Estimated by a model fitted to DFT

1. Si-I, defect pair of a Sb substitutional and a Pd substitutional (Sb<sub>Si</sub>–Pd<sub>Si</sub>): estimated DFT-HSE06 binding energy (positive if they attract) (Fermi level at mid-gap) 0.28 eV
2. monoclinic ZrO<sub>2</sub> (space group P2<sub>1</sub>/c, No. 14), defect pair of the Co interstitial and a Ge substitutional on Zr (Co<sub>i</sub>–Ge<sub>Zr</sub>): ML-estimated DFT-HSE06 binding energy (positive if they attract) (Ge_Zr(0) + Co_i(+3) → Ge_Zr–Co_i(+3)) 0.78 eV